Machine-learning estimates (not simulated directly).

Ca3Zr3GaSn4Se13 (Imma) was studied in ML-r2SCAN+rVV10, where its bulk modulus equals 53 GPa.
O2TiCu (P4/mmm, #123) was studied in ML-r²SCAN, where its bulk modulus equals 191 GPa.